BaSr2NbO5 (space group I4/mcm) | ML-r²SCAN+U | net spin moment 0.00 μB per atom
LaMo3Ga2B4 (space group P-6m2) | ML-r2SCAN meta-GGA | net spin moment 0.00 μB per atom
orthorhombic V2Bi2O7 (space group Ima2, No. 46) | ML-r2SCAN meta-GGA | net spin moment 0.14 μB per atom
rhombohedral AsSi2O4 (space group R-3m, No. 166) | ML-r²SCAN+rVV10 | net spin moment 0.00 μB per atom
monoclinic Mg2Au5Cd5 (space group C2/m, No. 12) | ML-r2SCAN meta-GGA | net spin moment 0.00 μB per atom
orthorhombic Ca3Si6Ag6Ir3Pt5 (space group Pmm2, No. 25) | ML-r2SCAN meta-GGA | net spin moment 0.00 μB per atom
rhombohedral KAg3Ta4O12 (space group R3c, No. 161) | ML-r2SCAN meta-GGA | net spin moment 0.00 μB per atom
monoclinic Zr4ScBi4Rh4 (space group C2/m, No. 12) | ML-r2SCAN meta-GGA | net spin moment 0.00 μB per atom